Surrogate-model predictions

Within estimated DFT (r2SCAN), Pd_i migration in hexagonal La2O3 (2+ charge state) is found to have a migration barrier of 1.51 eV.
Within ML-DFT (r2SCAN), Sn_i migration in tetragonal ZrO2 (neutral charge state) is found to have a migration barrier of 1.26 eV.
Within surrogate hybrid DFT (HSE06), Re_i migration in rutile SnO2 (2+ charge state) is found to have a migration barrier of 1.64 eV.
W_i migration in rutile TiO2 (2+ charge state) was studied in ML-estimated DFT (r2SCAN), where its migration barrier equals 1.86 eV.
Cu migration by the vacancy mechanism in Ge [Fd-3m] (diamond-cubic, on Ge's site, paired with a vacancy of Ge, charge +2) was studied in estimated hybrid DFT (HSE06), where its migration barrier equals 0.91 eV.
Ta_i migration in zinc-blende GaAs (3+ charge state) was studied in estimated DFT (r2SCAN), where its migration barrier equals 1.67 eV.
Within ML-estimated DFT (r2SCAN), Cr_i migration in α-quartz GeO2 (4+ charge state) is found to have a migration barrier of 1.1 eV.
Co_i migration in monoclinic HfO2 (1+ charge state) was studied in ML-DFT (r2SCAN), where its migration barrier equals 2.82 eV.
Sr migration by the vacancy mechanism in W [Im-3m] (bcc, on W's site, paired with a vacancy of W) was studied in ML-predicted DFT (r2SCAN), where its migration barrier equals 2.26 eV.
The As–vacancy pair moving on the N sublattice in β-Si3N4 (3+ charge state) was studied in ML-predicted DFT (r2SCAN), where its migration barrier equals 3.92 eV.
Zn_i migration in diamond-cubic C (neutral charge state) was studied in ML-DFT (r2SCAN), where its migration barrier equals 2.31 eV.
The Zr–vacancy pair moving on the Si sublattice in 3C-SiC (1- charge state) was studied in ML-predicted DFT (r2SCAN), where its migration barrier equals 4.21 eV.
Within surrogate DFT (r2SCAN), the S–vacancy pair moving on the Co sublattice in hcp Co is found to have a migration barrier of 0.81 eV.
S_i migration in wurtzite BeO (2- charge state) was studied in estimated DFT (r2SCAN), where its migration barrier equals 2.35 eV.
Within surrogate DFT (r2SCAN), La_i migration in zinc-blende GaSb (3+ charge state) is found to have a migration barrier of 1.35 eV.
Ru_i migration in zircon-type HfSiO4 (4+ charge state) was studied in estimated DFT (r2SCAN), where its migration barrier equals 1.54 eV.
Pt_i migration in zinc-blende InP (neutral charge state) was studied in surrogate DFT (r2SCAN), where its migration barrier equals 0.74 eV.
Cu migration by the interstitial mechanism in Y2O3 [Ia-3] (bixbyite, charge 0) was studied in surrogate DFT (r2SCAN), where its migration barrier equals 0.75 eV.
The Ba–vacancy pair moving on the Ta sublattice in rock-salt TaC was studied in estimated DFT (r2SCAN), where its migration barrier equals 4.82 eV.
I_i migration in zinc-blende BAs (1- charge state) was studied in estimated DFT (r2SCAN), where its migration barrier equals 1.49 eV.
Te_i migration in zinc-blende AlAs (neutral charge state) was studied in estimated DFT (r2SCAN), where its migration barrier equals 1.25 eV.
Ru_i migration in bulk 2H-MoS2 (neutral charge state) was studied in ML-estimated hybrid DFT (HSE06), where its migration barrier equals 1.4 eV.
Within estimated DFT (r2SCAN), the Ca–vacancy pair moving on the Ga sublattice in zinc-blende GaP (4- charge state) is found to have a migration barrier of 2.23 eV.
Cu_i migration in α-quartz SiO2 (2+ charge state) was studied in ML-estimated DFT (r2SCAN), where its migration barrier equals 0.11 eV.
Sb_i migration in cuprite Cu2O (5+ charge state) was studied in ML-hybrid DFT (HSE06), where its migration barrier equals 1.65 eV.
The Ca–vacancy pair moving on the Si sublattice in fluorite-type NiSi2 was studied in estimated DFT (r2SCAN), where its migration barrier equals 2.09 eV.
Within ML-estimated DFT (r2SCAN), Ta_i migration in β-Ga2O3 (2+ charge state) is found to have a migration barrier of 1.13 eV.
Within ML-predicted DFT (r2SCAN), Bi migration by the interstitial mechanism in LiTaO3 [R3c] (rhombohedral, charge +3) is found to have a migration barrier of 2.14 eV.
Sc_i migration in orthorhombic Si2N2O (3+ charge state) was studied in ML-DFT (r2SCAN), where its migration barrier equals 1 eV.
Within surrogate DFT (r2SCAN), W migration by the interstitial mechanism in Y3Al5O12 [Ia-3d] (garnet, charge +3) is found to have a migration barrier of 1.47 eV.
The W–vacancy pair moving on the N sublattice in WC-type TaN was studied in ML-DFT (r2SCAN), where its migration barrier equals 4.88 eV.
The Se–vacancy pair moving on the O sublattice in wurtzite ZnO (neutral charge state) was studied in ML-predicted hybrid DFT (HSE06), where its migration barrier equals 2.86 eV.